# Surrogate-model predictions for possibly hypothetical materials

Calculations on amorphous La0.56Si0.26Zr0.18O1.72 with ML-r2SCAN+rVV10 (remark: a learned potential made the glass) yield a density of 5.34 g/cm³. With ML-r2SCAN+rVV10, we obtain for amorphous Al0.64La0.21Si0.15O1.57 (remark: a learned potential made the glass) a density of 3.86 g/cm³.